All results below come from a machine-learned surrogate that estimates what the named method would give; none is a calculation or measurement. Some random noise has been added.

Based on ML-predicted HSE06, the binding energy (positive if they attract) (between neutral defects) for Be on Ge's site next to Ca on Ge's site in diamond-cubic Ge (Fd-3m) is estimated at 1.66 eV.
Within the ML-predicted HSE06 approximation, the pair binding energy (neutral defects, positive if bound) for substitutional manganese on the lanthanum site next to substitutional calcium on the lanthanum site in hexagonal La2O3 takes the value about 1.3 eV.
The short answer is that the ML-predicted r2SCAN+rVV10 relaxed separation work for a film of Au(001) on scheelite-type CaMoO$_4$(001) with an amount of fluorine equivalent to 1 ML at the interface (remark: this method failed a lab check: a work of adhesion's change between two substrates) is 0.8 J/m^2.
Method: ML-predicted r2SCAN+rVV10; property: work of separation (relaxed separated slabs minus the joined interface, per unit area, with the impurity on its preferred side); structure: a layer of V(110) on a substrate of Zr-terminated 211 MAX-type Zr$_2$SnC(0001) with fluorine at an areal density of 5.1 nm^-2 sandwiched between them (remark: this method has passed no lab check, and failed one on pairs that react); value: 2.18 J/m^2.
Method: ML-predicted HSE06; property: pairing energy (neutral pair from neutral constituents, positive if bound); structure: the (Ag_Ga + V_Ga) complex in indium gallium zinc oxide (InGaZnO4) (P2/m, chemically ordered alloy); value: 0.8 eV.
If you need the work of adhesion (energy per area to part the interface into relaxed surfaces, leaving the impurity where the energy is lower) for CuAu(101) deposited over sulfur at a dose of 7.4e14 cm^-2 on Ti-terminated aluminium diboride-type TiB$_2$(0001) (remark: not checked against measurements), ML-predicted r²SCAN gives 0.5 J/m^2.
For the In_Ge-S_Si complex in zinc-blende SiGe (atomically ordered alloy), the binding energy Eb (neutral defects, positive means attraction) at the ML-predicted HSE06 level of theory is 2.7 eV.
The value we adopt for the ML-predicted r²SCAN relaxed work of separation (cost per unit area of detaching the film, with the impurity on the more favourable face) of an interface holding manganese at a dose of 1.2e15 cm^-2 between Ag(111) and delafossite-type PtCoO$_2$(01$\bar{1}$2) (remark: not checked against measurements) is about 2.1 J/m^2.
